Machine-learning estimates, not calculations

Calculations on Mg on Zn's site next to a vacancy of Zn in zinc-blende ZnSe [F-43m] with surrogate HSE06 yield a binding energy of the complex (neutral defects, isolated defects minus complex) of 0.23 eV.

Calculations on the sulfur–oxygen complex (S_{O}–O_{Si}) in α-quartz SiO2 [P3221, No. 154] with estimated HSE06 (remark: shallow levels aren't counted) yield a (0/1-) acceptor level above the valence band of 5.12 eV.